Estimated by a model fitted to DFT

When a MoB2(01-12) [R-3m]/WSi2(110) [I4/mmm] stack is calculated with ML-predicted r2SCAN+rVV10, the W_sep is 3.6 J m⁻².